Values estimated by a neural network for known or invented materials

Ag1 Mg3 N1(110) slab (Pm-3m); ML-r2SCAN; surface energy: 1.1 J/m^2
HBi(CO3)2 (P-1); ML-r2SCAN; electronic contribution to the dielectric constant: 3.6
HgGe(AsO4)2 (C2/m); ML-r2SCAN; effective mass of holes: 2.1 mₑ
SrPd2AsP (I4mm); ML-r2SCAN; bulk elastic modulus: 98 GPa